ML-DFT-r2SCAN predicts that amorphous HfO<sub>2</sub> covered by largely disordered Mg<sub>3</sub>Os (remark: a learned potential made the glass; this method failed a lab check) has an effective gate work function φ<sub>m</sub>,eff of 3.44 eV.
ML-DFT-r2SCAN predicts that amorphous Al<sub>2</sub>O<sub>3</sub> covered by crystalline Al<sub>3</sub>TiN<sub>4</sub> (remark: a learned potential made the glass; this method failed a lab check) has an effective gate work function φ<sub>m</sub>,eff of 3.20 eV.
ML-DFT-r2SCAN predicts that crystalline Nb3Cu on amorphous HfO2 with 4.5 O/nm² between them (remark: a learned potential made the glass; this method failed a lab check) has an effective gate work function φ<sub>m</sub>,eff of 4.01 eV.
ML-DFT-r2SCAN predicts that amorphous ZrO<sub>2</sub> covered by BeTi (remark: a learned potential made the glass; this method failed a lab check) has an effective gate work function φ<sub>m</sub>,eff of 3.78 eV.
ML-DFT-r2SCAN predicts that amorphous SiO<sub>2</sub> covered by Rh<sub>3</sub>Ta (remark: a learned potential made the glass; this method failed a lab check) has an effective gate work function φ<sub>m</sub>,eff of 4.40 eV.
ML-DFT-r2SCAN gives amorphous HfO<sub>2</sub> covered by crystalline Mo<sub>3</sub>Ni (remark: a learned potential made the glass; this method failed a lab check) an effective gate work function φ<sub>m</sub>,eff of 4.06 eV.
ML-DFT-r2SCAN predicts that amorphous HfO<sub>2</sub> covered by PtLa (remark: a learned potential made the glass; this method failed a lab check) has an effective gate work function φ<sub>m</sub>,eff of 3.39 eV.
ML-DFT-r2SCAN gives amorphous HfSiO<sub>4</sub> covered by PbSi<sub>3</sub> (remark: a learned potential made the glass; this method failed a lab check) an effective gate work function φ<sub>m</sub>,eff of 4.31 eV.